Machine-learning estimates for possibly hypothetical materials

Formula; Space group; Theory; Remark; Estimated energy band gap [eV]
CeNaTe2; R-3m, no. 166; ML-HSE06; -; 2.4
C20H18N4O4; P-1, no. 2; ML-G0W0 with spin-orbit coupling; -; 4.3
C12H11NO6; P-1; ML-HSE06; -; 3.2
Mo6Mg4O15; P4mm, no. 99; ML-HSE06; -; 1.5
NbAlCa2O6; Fm-3m, no. 225; ML-GW (G0W0 from r2SCAN); -; 5.3
Cs2MgHfSe2F4; P4/mmm; ML-DD-RSH-CAM with spin-orbit coupling; -; 3.8
Rb2Ga2Nd2P4O18H2; P-1, no. 2; ML-DD-RSH-CAM with spin-orbit coupling; 4f levels left out; 9.2
Zn4Hg6Te2RuSe2S8; P-1; ML-G0W0 with spin-orbit coupling; -; 0.6